Throughout this document, values are a machine-learned model's estimates of what the named functional would produce, not calculations or measurements. Some random noise has been added.

Within the surrogate DFT-HSE06 approximation, the binding energy of the complex (neutral pair from neutral constituents, positive means attraction) for the complex formed by As substituting for O and Zn at an interstitial site in tetragonal GeO2 takes the value about 1.6 eV.
The surrogate r2SCAN+rVV10 data give the relaxed interfacial work of separation for the interface between Au (111) and Ti-ended PbTiO<sub>3</sub> (100) containing 4.6e14 Mg atoms per square centimetre (remark: this method failed a lab check: a work of adhesion's change between two substrates) as 2.3 J/m².
With exchange and correlation described by surrogate DFT-HSE06, the interstitial trapping energy (energy before capture minus energy after, neutral charge states throughout) for the complex formed when the Na interstitial joins a vacancy whose nearest neighbours include four C in germanium (Ge) is 3.9 eV.
Here the E_bind for neutral defects (positive means attraction) for Hf on Ge's site next to interstitial Fe in diamond-cubic Ge (Fd-3m) is given by surrogate DFT-HSE06 as 1.4 eV.
Note on the Ta (110)/corundum-structured Al<sub>2</sub>O<sub>3</sub> (11-20) junction incorporating an amount of B equivalent to 0.40 ML (remark: not checked against measurements): relaxed adhesion energy (work per area to split the interface, minimized over which surface keeps the impurity) with surrogate DFT-r2SCAN is 1.6 J/m².
